Approximate values from a learned model:

ML-r²SCAN+rVV10 predicts that the (010) surface of CuBe2AlS4 (Pc) has a VBM depth below vacuum of 5.9 eV.

ML-r2SCAN gives the (001) facet of Y₂MgO₄ (C2/m) a VBM depth below vacuum of 6.2 eV.